{"compound": "Re3Pt4", "space_group": "#176", "system": "Re–Pt antisite pair, charge: 0", "method": "ML-r2SCAN", "energy to exchange two nearby atoms [eV]": 0.75}
{"compound": "CoBi", "space_group": "#194", "system": "Bi–Co antisite pair, charge: 0", "method": "ML-r2SCAN", "energy to exchange two nearby atoms [eV]": 3.25}
{"compound": "LiMgAlSe3", "space_group": "#8", "system": "Mg–Li antisite pair, charge: 0", "method": "ML-r2SCAN", "energy to exchange two nearby atoms [eV]": 0.15}
{"compound": "Al3Sn", "space_group": "#223", "system": "Sn–Al antisite pair, charge: 0", "method": "ML-r2SCAN", "energy to exchange two nearby atoms [eV]": 0.32}
{"compound": "HfNbN2", "space_group": "#123", "system": "Nb–Hf antisite pair, charge: 0", "method": "ML-r2SCAN", "energy to exchange two nearby atoms [eV]": -0.29}
{"compound": "CsLiZrS3", "space_group": "#63", "system": "Zr–Li antisite pair, charge: 0", "method": "ML-r2SCAN+rVV10", "energy to exchange two nearby atoms [eV]": 1.99}
{"compound": "Nd2Hf2Te3H7", "space_group": "#2", "system": "Hf–Nd antisite pair, charge: 0", "method": "ML-r2SCAN+rVV10", "energy to exchange two nearby atoms [eV]": 1.98}
{"compound": "PbFCl-type lanthanum fluoride sulfide", "system": "F–S antisite pair, charge: 0", "method": "ML-r2SCAN", "energy to exchange two nearby atoms [eV]": 2.09}
{"compound": "ScFeAs4", "space_group": "Pbam", "system": "As and Fe on each other's sites, charge: 0", "method": "ML-r2SCAN", "energy to exchange two nearby atoms [eV]": 2.85}
{"compound": "Ba2NiZn", "space_group": "#160", "system": "Ni–Ba antisite pair, charge: 0", "method": "ML-r2SCAN", "energy to exchange two nearby atoms [eV]": 3.49}
{"compound": "Ge(SO4)2 (germanium(IV) sulfate)", "space_group": "#146", "system": "O–S antisite pair, charge: 0", "method": "ML-r2SCAN+U", "energy to exchange two nearby atoms [eV]": 8.42}
{"compound": "Y4GeTe3", "space_group": "#139", "system": "Ge–Y antisite pair, charge: 0", "method": "ML-r2SCAN", "energy to exchange two nearby atoms [eV]": 7.46}
{"compound": "YTi7Br7O", "space_group": "Fm-3m", "system": "Br and O on each other's sites, charge: 0", "method": "ML-r2SCAN", "energy to exchange two nearby atoms [eV]": 2.85}
{"compound": "L10 NbIr", "system": "Ir–Nb antisite pair, charge: 0", "method": "ML-r2SCAN", "energy to exchange two nearby atoms [eV]": 1.46}
{"compound": "Mg2CdSeS2", "space_group": "#156", "system": "Cd–Se antisite pair, charge: 0", "method": "ML-r2SCAN+rVV10", "energy to exchange two nearby atoms [eV]": 5.37}
{"compound": "RbIrTeO6", "space_group": "P312", "system": "Ir and Rb on each other's sites, charge: 0", "method": "ML-r2SCAN+rVV10", "energy to exchange two nearby atoms [eV]": 5.49}
{"compound": "Ge3Mo2O12", "space_group": "#10", "system": "Mo–Ge antisite pair, charge: 0", "method": "ML-r2SCAN", "energy to exchange two nearby atoms [eV]": 1.52}
{"compound": "Rb2Pt3US6", "space_group": "Fmmm", "system": "Pt and U on each other's sites, charge: 0", "method": "ML-r2SCAN", "energy to exchange two nearby atoms [eV]": 2.63}
{"compound": "C13H15NO3", "space_group": "P-1", "system": "N and C on each other's sites, charge: 0", "method": "ML-r2SCAN", "energy to exchange two nearby atoms [eV]": 0.48}
{"compound": "BaSrMgO3", "space_group": "#15", "system": "Sr–Mg antisite pair, charge: 0", "method": "ML-r2SCAN", "energy to exchange two nearby atoms [eV]": 2.46}
{"compound": "InGa2P3", "space_group": "#9", "system": "Ga–In antisite pair, charge: 0", "method": "ML-r2SCAN+rVV10", "energy to exchange two nearby atoms [eV]": -0.02}
{"compound": "Fe2Pt8Zn", "space_group": "C2/m", "system": "Zn and Fe on each other's sites, charge: 0", "method": "ML-r2SCAN", "energy to exchange two nearby atoms [eV]": -0.02}
{"compound": "La3Zn12Pb", "space_group": "#123", "system": "La–Pb antisite pair, charge: 0", "method": "ML-r2SCAN", "energy to exchange two nearby atoms [eV]": 0.55}
{"compound": "NaZn2GaS4", "space_group": "I-42m", "system": "Na and Zn on each other's sites, charge: 0", "method": "ML-r2SCAN+rVV10", "energy to exchange two nearby atoms [eV]": 0.83}